Machine-learning estimates, not calculations

crystal & case & functional & remark & transition level above valence band (+4/+3) [eV] \\
\hline
polar orthorhombic HfO2 & Co interstitial paired with a Li_i interstitial & ML-HSE06 & shallow levels aren't counted & 1.48 \\